Within ML-r2SCAN, a dilute solid solution of copper in cubic Mn (space group Im-3m) is found to have a solution energy E_sol (elemental solute reference) of 0.1 eV.

Within ML-r2SCAN, monoclinic Y2CuPd2 (space group C2/m) is found to have a Drude plasma frequency of 3.3 eV.

Within ML-r²SCAN+rVV10, monoclinic Sn(SeO4)2 (space group C2/m) is found to have an effective mass of a hole (m*h) of 6 m₀.

rhombohedral NiTiTe3 (space group R-3) was studied in ML-r²SCAN+rVV10, where its shear elastic modulus equals 27 GPa.

Within ML-PBEsol + spin-orbit coupling, rhombohedral Ir3V (space group R3m) is found to have an intrinsic resistivity at 300 K of 18 μΩ·cm.

a tetragonal AlInAs2(100) [zincblende (110)]/tetragonal CuGaSe2(110) stack was studied in ML-r²SCAN+rVV10 with HSE06 band edges, where its VBO (film − the substrate) equals 0.2 eV.

Within ML-r2SCAN, a crystalline MoWC2/a-SiO2 stack (remark: a learned potential made the glass; this method failed a lab check) is found to have a WF_eff of 4.2 eV.

the Na(110)/bismite-type Bi2O3(−101) interface was studied in ML-r²SCAN+rVV10 with HSE06 band edges, where its n-type Schottky barrier equals 0.6 eV.

Pnma Co2Si(100) on P-4m2 Ga2AsP(100) [zincblende (110)], fit 2 was studied in ML-r²SCAN+rVV10 with HSE06 band edges (remark: this method failed a lab check), where its n-type Schottky barrier equals 1.1 eV.

melt-quenched amorphous La0.53Zr0.31Al0.16O1.05N0.41 was studied in ML-r²SCAN+rVV10 (remark: a learned potential made the glass), where its formation energy per atom (E_form) equals -3.0 eV atom⁻¹.

Within ML-r²SCAN+rVV10 with HSE06 band edges, F-43m ZnTe(110) on Fm-3m PbF2(111), fit 3 is found to have a VBO (film − the substrate) of 2.9 eV.

Within ML-r²SCAN, quasi-harmonic to first order, rhombohedral Sc4Ni3Ga (space group R-3m) is found to have an average linear CTE at 300 K (r2SCAN) of 14 ppm/°C.

amorphous Ge7Y6Se42Te45 was studied in ML-HSE06 (remark: a learned potential made the glass), where its estimated band gap (tail states excluded) equals 1.5 eV.

monoclinic CrHgOF8 (space group C2) was studied in ML-r²SCAN+U+rVV10 and HSE06, where its static k value equals 5.8.

tetragonal NaSr2BiTe (space group P4/nmm) was studied in ML-r²SCAN+rVV10, where its shear elastic modulus equals 19 GPa.

Within ML-r2SCAN, Ba15SnTe8O40 (space group P1) is found to have an estimated band gap Eg of 2.9 eV.

Sr2Si7O16 (space group R-3) was studied in ML-GW (G0W0@r²SCAN), where its estimated band gap Eg equals 8.3 eV.

Within ML-r²SCAN+U, orthorhombic Mn2Cr2Bi13W3O36 (space group P2_12_12) (at 300 K) is found to have a kL (no isotope scattering) of 1.3 W/m-K.

the GaAs/AlAsP (P fraction 0.5) interface grown on AlP(001) was studied in ML-HSE06 + spin-orbit coupling (remark: this method failed a lab check), where its CBO (second layer − the first layer) equals -0.5 eV.

a Co3Al/a-SiO2 stack was studied in ML-r2SCAN (remark: a learned potential made the glass), where its ideal work of separation with unrelaxed surfaces equals 0.9 J/m^2.

orthorhombic Fe2Co5AsPd (space group Cmcm) was studied in ML-r2SCAN, where its Drude plasma frequency equals 4.4 eV.

The (10-11) surface of Y3Ni2 (space group R-3) was studied in ML-r2SCAN, where its γ_surf equals 1.1 J/m^2.

Within ML-r2SCAN, the (111) cubic Ho2CdTe4 surface (space group Fd-3m) is found to have a γ_surf of 0.5 J/m^2.

Within ML-r²SCAN+rVV10, bilayer GeS (remark: this method failed a lab check) is found to have a separation energy per unit area of 0.46 J/m^2.

monoclinic Pd8AlSe2 (space group C2/m) was studied in ML-r2SCAN, where its average linear thermal expansion coefficient at 300 K equals 15 ppm/°C.

Within ML-r²SCAN on a learned potential's paths, vacancy-mediated Nb self-diffusion in triclinic NbWCo2 (space group P-1) (path: the easiest) is found to have a migration barrier of 1.3 eV.

Ca2N on InGaAs2(001) was studied in ML-r2SCAN, where its interface energy per unit area equals -0.9 J/m^2.

the (114) tetragonal Mg3CuAg4 surface (space group I4/mmm) was studied in ML-r2SCAN, where its work function Φ equals 4.2 eV.

orthorhombic Se6O18 (space group Pmmn) was studied in ML-GW (G0W0@r²SCAN), where its estimated band gap Eg equals 4.8 eV.

Within ML-r²SCANh, tetragonal ZnGa2Te4 (space group I-4) (remark: without LO-TO splitting) is found to have a highest Γ-point phonon frequency of 217 cm^-1.

Within ML-r²SCAN+rVV10 with HSE06 band edges, the PtTe/monolayer MoTe2 contact (remark: this method failed a lab check) is found to have an n-type Schottky barrier of 1.0 eV.

Within an ML model of a dielectric-dependent hybrid + spin-orbit coupling, the SrSnO3/NaNbO3 interface grown on Ba0.5Sr0.5Hf0.25Sn0.75O3(001) (remark: this method failed a lab check) is found to have a CBO (second layer − the first layer) of -0.4 eV.